Al₃GaN₄ [P4̄3m], Ni substituting for Al
functional: ML-HSE06
remark: further charges may be stable
transition level ε(+/0) measured from the VBM: 0.45 eV

TlNp₄Li₄K₃S₁₂ [C2/c], Li vacancy
functional: ML-DD-RSH-CAM
remark: further charges may be stable
transition level ε(+/0) measured from the VBM: 0.39 eV

Mg₄Te₃S [Pmn2₁], Mg self-interstitial
functional: ML-r2SCAN+rVV10 with HSE06 band edges
remark: further charges may be stable
transition level ε(+/0) measured from the VBM: 2.76 eV

Ca2TiSnSi2O10 [P-1], Ho on Ca's site
functional: ML-r2SCAN with HSE06 band edges
remark: further charges may be stable; 4f levels left out
transition level ε(+/0) measured from the VBM: 3.86 eV

ZnSe [P6₃mc], Al substituting for Zn
functional: ML-r2SCAN+rVV10 with HSE06 band edges
remark: further charges may be stable
transition level ε(+/0) measured from the VBM: 2.44 eV

BaTe [Fm3̄m], I substituting for Te
functional: ML-r2SCAN+rVV10 with HSE06 band edges
remark: further charges may be stable
transition level ε(+/0) measured from the VBM: 2.27 eV

SnCa₃O [Pnma], Sn vacancy
functional: ML-HSE06
remark: further charges may be stable
transition level ε(+/0) measured from the VBM: 0.42 eV

Ba₂Te₃O₈ [C2/m], O self-interstitial
functional: ML-r2SCAN with HSE06 band edges
remark: further charges may be stable
transition level ε(+/0) measured from the VBM: 1.00 eV

YSeF [P21/m], Fe on Y's site
functional: ML-r2SCAN with HSE06 band edges
remark: further charges may be stable
transition level ε(+/0) measured from the VBM: 0.19 eV

Na3Li3BeO4 [P63mc], Ni on Be's site
functional: ML-PBE0
remark: further charges may be stable
transition level ε(+/0) measured from the VBM: 2.05 eV

AlGeSe3 [P-31m], N on Se's site
functional: ML-r2SCAN+rVV10 with HSE06 band edges
remark: further charges may be stable
transition level ε(+/0) measured from the VBM: 0.37 eV

In2Se2S [I41md], N on Se's site
functional: ML-r2SCAN+rVV10 with HSE06 band edges
remark: further charges may be stable
transition level ε(+/0) measured from the VBM: 0.55 eV

CaB₂Te₄ [P4/nbm], B on the Ca site
functional: ML-r2SCAN+rVV10 with HSE06 band edges
remark: further charges may be stable
transition level ε(+/0) measured from the VBM: 0.37 eV

NbGdSiN₄ [Pna2₁], Gd self-interstitial
functional: ML-DD-RSH-CAM
remark: further charges may be stable
transition level ε(+/0) measured from the VBM: 3.00 eV

LaCuO2 [R-3m], F on O's site
functional: ML-r2SCAN with HSE06 band edges
remark: further charges may be stable
transition level ε(+/0) measured from the VBM: 2.76 eV

C₁₄H₂₂N₂Sn [Cmcm], N on the H site
functional: ML-r2SCAN with HSE06 band edges
remark: further charges may be stable
transition level ε(+/0) measured from the VBM: 0.28 eV

V₃LaO₉ [P2₁/m], Mo substituting for vanadium
functional: ML-HSE06
remark: further charges may be stable
transition level ε(+/0) measured from the VBM: 3.18 eV

SrBi₆O₂₀P₄ [P1̄], Br substituting for O
functional: ML-r2SCAN with HSE06 band edges
remark: further charges may be stable
transition level ε(+/0) measured from the VBM: 3.81 eV

Mg5ZnO6 [C2/m], Mo on Mg's site
functional: ML-HSE06
remark: further charges may be stable
transition level ε(+/0) measured from the VBM: 4.32 eV

Hf₂La₂O₇ [Fd3̄m], O vacancy
functional: ML-r2SCAN with HSE06 band edges
remark: further charges may be stable
transition level ε(+/0) measured from the VBM: 4.44 eV

Bi₂Ca₆AsP [P2₁/c], Ru substituting for Ca
functional: ML-HSE06
remark: further charges may be stable
transition level ε(+/0) measured from the VBM: 0.55 eV

Ge₇Se₇S₉ [C2], Ge self-interstitial
functional: ML-HSE06
remark: further charges may be stable
transition level ε(+/0) measured from the VBM: 1.38 eV

Ca4Ga2Si2O11 [C2], Ga on Ca's site
functional: ML-r2SCAN with HSE06 band edges
remark: further charges may be stable
transition level ε(+/0) measured from the VBM: 3.89 eV

Ge₂SiAs₃ [C2/m], S substituting for As
functional: ML-DD-RSH-CAM
remark: further charges may be stable
transition level ε(+/0) measured from the VBM: 1.07 eV